These calculated values have been blurred a little, so none is exact

## monoclinic HfO2, barium substituting for hafnium paired with a carbon atom occupying an oxygen site
approximate HSE06 results
remark: the host may rearrange around Ba_Hf–C_O(+4); Ba_Hf–C_O(+4) may not be converged; the host may rearrange around C_O(+6); C_O(+6) may not be converged
stabilization energy of the pair in Ba_Hf(-2) + C_O(+6) → Ba_Hf–C_O(+4): 4.66 eV